Surrogate-model predictions

Crystal, Method, Remark, Work of separation [J/m^2]
L10 MnPt(101) with a tetragonal TiSb2(112) overlayer, estimated r²SCAN+rVV10, -, 2.4
rhombohedral SnSb2Te4(0001) with a rhombohedral Bi4Se3(0001) overlayer, estimated r²SCAN+rVV10, this method failed a lab check: work of separation, 0.41
tetragonal BaCu2O2(001) with a half-Heusler NbFeSb(110) overlayer, estimated r²SCAN+rVV10, -, 1.92
trigonal HfTe2(0001) with a tetragonal VNi3(112) overlayer, estimated r²SCAN+rVV10, -, 1.38